Q: What does ML-r2SCAN+rVV10 give for KZnAs (P4/nmm) (remark: without LO-TO splitting)?
A: The maximum zone-center phonon frequency (no LO-TO splitting) is 208 1/cm.

Task: estimate the ML-r2SCAN+U result for Pr2PdO4 (Cmce) (remark: without LO-TO splitting).
Answer: maximum zone-center phonon frequency (no LO-TO splitting) 595 1/cm

Task: estimate the ML-DFT (r2SCAN) result for In5Ge (Cmmm) (remark: without LO-TO splitting).
Answer: maximum zone-center phonon frequency (no LO-TO splitting) 141 1/cm

Task: estimate the ML-DFT (r2SCAN) result for Hf3NiAl2N (Fd-3m) (remark: without LO-TO splitting).
Answer: maximum zone-center phonon frequency (no LO-TO splitting) 553 1/cm

Q: What does ML-r2SCAN+rVV10 give for La2YSbS3O3 (P-1) (remark: without LO-TO splitting)?
A: The maximum zone-center phonon frequency (no LO-TO splitting) is 552 1/cm.

Q: What does ML-r2SCAN+rVV10 give for CaMgZnP2 (Cmc21) (remark: without LO-TO splitting)?
A: The maximum zone-center phonon frequency (no LO-TO splitting) is 361 1/cm.

Q: What does ML-r2SCAN+U give for Zn2VO3 (Immm) (remark: without LO-TO splitting)?
A: The maximum zone-center phonon frequency (no LO-TO splitting) is 503 1/cm.

Task: estimate the ML-DFT (r2SCAN) result for Ni3N2 (Ia-3) (remark: without LO-TO splitting).
Answer: maximum zone-center phonon frequency (no LO-TO splitting) 649 1/cm

Q: What does ML-r2SCAN+rVV10 give for orthorhombic Ru2Ge3 (remark: without LO-TO splitting)?
A: The maximum zone-center phonon frequency (no LO-TO splitting) is 338 1/cm.

Q: What does ML-DFT (r2SCAN) give for TmH2 (Fm-3m) (remark: without LO-TO splitting)?
A: The maximum zone-center phonon frequency (no LO-TO splitting) is 1193 1/cm.

Q: What does ML-DFT (r2SCAN) give for DyAgO3 (Pbcm) (remark: without LO-TO splitting)?
A: The maximum zone-center phonon frequency (no LO-TO splitting) is 667 1/cm.

Task: estimate the ML-r2SCAN+U result for Ca2HoMoO6 (C2/m) (remark: without LO-TO splitting).
Answer: maximum zone-center phonon frequency (no LO-TO splitting) 791 1/cm

Task: estimate the ML-r2SCAN+rVV10 result for Cs3KNb3Se4S12 (R3c) (remark: without LO-TO splitting).
Answer: maximum zone-center phonon frequency (no LO-TO splitting) 464 1/cm

Task: estimate the ML-HSE06+D3 result for As2Te2S (R-3m) (remark: without LO-TO splitting).
Answer: maximum zone-center phonon frequency (no LO-TO splitting) 260 1/cm

Task: estimate the ML-r2SCAN+U result for TlIn3Co4O12 (P-1) (remark: without LO-TO splitting).
Answer: maximum zone-center phonon frequency (no LO-TO splitting) 679 1/cm

Q: What does ML-r2SCAN+rVV10 give for Rb3Tb2Br9 (R-3c) (remark: without LO-TO splitting)?
A: The maximum zone-center phonon frequency (no LO-TO splitting) is 201 1/cm.

Task: estimate the ML-DFT (r2SCAN) result for BaTmFe2GeAs (Pmm2) (remark: without LO-TO splitting).
Answer: maximum zone-center phonon frequency (no LO-TO splitting) 264 1/cm

Task: estimate the ML-DFT (r2SCAN) result for Sr2(GeN2)F2 (Cmc21) (remark: without LO-TO splitting).
Answer: maximum zone-center phonon frequency (no LO-TO splitting) 722 1/cm

Q: What does ML-DFT (r2SCAN) give for Ba2AlMo3O12 (C2/m) (remark: without LO-TO splitting)?
A: The maximum zone-center phonon frequency (no LO-TO splitting) is 917 1/cm.

Task: estimate the ML-DFT (r2SCAN) result for actinium oxide (Ac2O3) (P-3m1) (remark: without LO-TO splitting).
Answer: maximum zone-center phonon frequency (no LO-TO splitting) 411 1/cm

Q: What does ML-r2SCAN+rVV10 give for CsGdTe4 (P4/nbm) (remark: without LO-TO splitting)?
A: The maximum zone-center phonon frequency (no LO-TO splitting) is 182 1/cm.

Q: What does ML-DFT (r2SCAN) give for titanium monotelluride (TiTe) (P63/mmc) (remark: without LO-TO splitting)?
A: The maximum zone-center phonon frequency (no LO-TO splitting) is 226 1/cm.

Task: estimate the ML-PBEsol+U result for V3MoS6 (R3) (remark: without LO-TO splitting).
Answer: maximum zone-center phonon frequency (no LO-TO splitting) 384 1/cm

Task: estimate the ML-r2SCAN+rVV10 result for In3AsSe3 (P42/m) (remark: without LO-TO splitting).
Answer: maximum zone-center phonon frequency (no LO-TO splitting) 251 1/cm